Machine-learning estimates for materials that may not exist (not simulated directly)

ML-r²SCAN run on orthorhombic MgPd2Au5 [Pbam, orthorhombic] finished: imaginary part of the dielectric constant due to interband transitions at 3 eV = 9.6
ML-r²SCAN run on tetragonal Au2Al2Bi [I4/mmm, tetragonal] finished: imaginary part of the dielectric constant due to interband transitions at 3 eV = 12.7
ML-r²SCAN run on orthorhombic CrGa6 [Cmcm, orthorhombic] finished: imaginary part of the dielectric constant due to interband transitions at 3 eV = 25.9
ML-r²SCAN run on tetragonal SrZn2Ge2 [I4/mmm, tetragonal] finished: imaginary part of the dielectric constant due to interband transitions at 3 eV = 18.4
ML-r²SCAN run on Zr2NiGa [P21/m] finished: imaginary part of the dielectric constant due to interband transitions at 3 eV = 13.1
ML-r²SCAN run on tetragonal Ba2AlSb2W [P-42m, tetragonal] finished: imaginary part of the dielectric constant due to interband transitions at 3 eV = 11.5
ML-r²SCAN run on orthorhombic Hf2Ru5Ti4 [Pbam, orthorhombic] finished: imaginary part of the dielectric constant due to interband transitions at 3 eV = 26.7
ML-r²SCAN run on rhombohedral ScMg8Pt6 [R-3, rhombohedral] finished: imaginary part of the dielectric constant due to interband transitions at 3 eV = 9.9
ML-r²SCAN run on tetragonal La2Pt3Ga4Zn [P-4m2, tetragonal] finished: imaginary part of the dielectric constant due to interband transitions at 3 eV = 8.5
ML-r²SCAN run on MgMn7P2 [I4/mmm] finished: imaginary part of the dielectric constant due to interband transitions at 3 eV = 12.9
ML-r²SCAN run on cubic V3Mo [Fm-3m, cubic] finished: imaginary part of the dielectric constant due to interband transitions at 3 eV = 22.7
ML-r²SCAN run on La4GeB [P4/mmm] finished: imaginary part of the dielectric constant due to interband transitions at 3 eV = 12.2
ML-r²SCAN run on cubic InAgH2Ir4 [Fm-3m, cubic] finished: imaginary part of the dielectric constant due to interband transitions at 3 eV = 11.1
ML-r²SCAN run on hexagonal Ta2SiC [P63/mmc, hexagonal] finished: imaginary part of the dielectric constant due to interband transitions at 3 eV = 16.1
ML-r²SCAN run on tetragonal Ca20Mg10In12O9 [I4/mmm, tetragonal] finished: imaginary part of the dielectric constant due to interband transitions at 3 eV = 9.5
ML-r²SCAN run on orthorhombic RuSnMg6 [Cmmm, orthorhombic] finished: imaginary part of the dielectric constant due to interband transitions at 3 eV = 16.4
ML-r²SCAN run on orthorhombic Ba3Pt3In2Sn [Amm2, orthorhombic] finished: imaginary part of the dielectric constant due to interband transitions at 3 eV = 10.0
ML-r²SCAN run on orthorhombic Zr4Ni3Rh [Pmm2, orthorhombic] finished: imaginary part of the dielectric constant due to interband transitions at 3 eV = 16.3
ML-r²SCAN run on monoclinic SrZn2Si2 [P21/m, monoclinic] finished: imaginary part of the dielectric constant due to interband transitions at 3 eV = 23.7
ML-r²SCAN run on tetragonal La6TiGa [I4/mmm, tetragonal] finished: imaginary part of the dielectric constant due to interband transitions at 3 eV = 10.0
ML-r²SCAN run on La2TiIn3Ge4 [P-4m2] finished: imaginary part of the dielectric constant due to interband transitions at 3 eV = 17.1
ML-r²SCAN run on ErZnGa [P63/mmc] finished: imaginary part of the dielectric constant due to interband transitions at 3 eV = 10.8
ML-r2SCAN+rVV10 run on cubic La3AuPTe [I-43m, cubic] finished: imaginary part of the dielectric constant due to interband transitions at 3 eV = 8.2
ML-r²SCAN run on cubic CaMgAu4 [F-43m, cubic] finished: imaginary part of the dielectric constant due to interband transitions at 3 eV = 7.53